None of the values below was calculated or measured; each is a machine-learned estimate of what the named method would yield. Some random noise has been added.

The predicted association energy (positive means attraction) for neutral defects for Ca on Hf's site next to interstitial H in monoclinic HfO2 (P21/c), using ML-predicted HSE, is about 5.37 eV.
In ML-predicted HSE, the E_bind for neutral pair from neutral constituents (isolated defects minus complex) associated with the Au_In–Ru_In center in bixbyite In2O3 is about -0.16 eV.
Turning to a zirconium interstitial neighboring a chromium interstitial in cubic boron arsenide (No. 216), the ML-predicted HSE E_bind for neutral pair from neutral constituents (isolated defects minus complex) amounts to about 1.8 eV.
Within the ML-predicted HSE approximation, the binding energy E_b for neutral pair from neutral constituents (isolated defects minus complex) for interstitial Mo next to interstitial Sc in zinc-blende ZnS (F-43m) takes the value 1.8 eV.
For the Ca–Se complex (CaTi–SeO) in anatase (TiO2), the ML-predicted HSE binding energy (positive if they attract) (between neutral defects) is 0.6 eV.
Going by ML-predicted HSE, the neutral-pair binding energy (positive when the pair is more stable than its separate neutral parts) for the nearest-neighbour configuration of the P_S substitutional defect and a single niobium atom replacing W in WS2 monolayer should be 0.8 eV.
Checked the ML-predicted HSE pair stabilization energy (energy saved by combining two neutral defects into a neutral complex) for the nearest-neighbour configuration of an extra tantalum atom on the monolayer and oxygen on the S sublattice in MoS2 monolayer and got 1.5 eV.
[ML-predicted HSE] The complex binding energy for neutral defects (energy released on pairing) for Hf on Si's site next to interstitial Mn in 4H-SiC (P63mc) is 0.4 eV.
Property: pairing energy (positive if bound) for neutral pair from neutral constituents; system: Ni on B's site next to interstitial Ag in cubic BAs (F-43m); ML-predicted HSE value: 2.2 eV.
